Estimates, from a fitted model

# ML-estimated φ [eV]; ML-estimated Debye temperature [kelvin]; ML-estimated volume per atom [Å³/atom]
Lu2Se3 = 4.45, 216, 27
EuPt$_{15}$Rh$_5$ = 5.23, 276, 15.6
Ba$_2$EuBr$_7$ = 4.53, 149, 34
LaB$_{5.49}$Mn$_{0.6}$ = 3.30, 758, 10.3
P2$_1$/c V$_2$SiTe$_4$ = 4.69, 213, 25
Ca2O = 2.89, 337, 25
AgBi(SbO$_3$)$_2$ = 5.26, 320, 13.9
Cu0.2Cr0.8C0.91 = 4.29, 661, 9.1
Ca$_{0.97}$In$_{0.03}$ = 2.82, 235, 43
Fe$_4$Ho$_2$O$_{11}$Rb$_4$ = 3.50, 333, 15.9
MnW = 4.48, 368, 13.6
Pm$\bar{3}$m MnSi$_6$ = 4.69, 661, 14.5
Ba$_{0.64}$Ca$_{0.36}$Pd$_3$P = 3.72, 217, 18.1
Zn$_{0.57}$Sn$_{1.43}$N$_2$ = 4.63, 435, 13.5
Nd$_2$MgMnO$_6$ = 5.02, 480, 11.4
Sr$_{0.92}$Tb$_{0.08}$B$_6$ = 3.05, 775, 10.6
As2PdO7 = 7.09, 438, 11.5
Hf0.9Ti0.1C0.967 = 4.19, 572, 12.6
HoTi$_3$AgGeC$_3$ = 3.63, 455, 13.6
Mn$_2$Cd$_2$Sb$_2$WO$_{10}$ = 4.81, 307, 13.9
Bi$_6$Eu$_3$Ga$_6$Rb$_2$Se$_{22}$ = 4.55, 171, 29
BiSbTeS2 = 5.25, 187, 28
SrLu2Se4 = 4.10, 222, 26
Ta2SiTe4 = 4.44, 189, 26
CsFeAs = 2.04, 176, 29
La0.6Y0.4Mo6.09 = 3.61, 331, 17.5
SrPdO2 = 4.34, 376, 14.3
NaCs$_2$Br$_3$ = 3.55, 146, 37
W$_{0.96}$S$_{0.04}$Te$_2$ = 4.85, 138, 26
Sr$_8$Ga$_{21.5}$Si$_{24.5}$ = 3.76, 368, 21
CsLu$_2$Ag$_3$Se$_5$ = 4.42, 184, 26
MgBi$_2$O$_4$ = 4.99, 273, 15.3